Estimates for ideal, clean interfaces

| Compound | Functional | Remark | Work of separation [J/m²] |
|---|---|---|---|
| tetragonal MoO2(100) on CuAlSe2(103) | ML-r²SCAN+rVV10 | this method failed a lab check: work of separation | 1.41 |
| Pm-3m ScRh3(100) on Fm-3m Na2O(111) | ML-r²SCAN+rVV10 | this method failed a lab check: work of separation | 0.66 |
| Au(100) on YPd3(110) | ML-r²SCAN+rVV10 | - | 3.03 |
| IrF3(10-11) on RbBr(100) | ML-r²SCAN+rVV10 | - | 0.6 |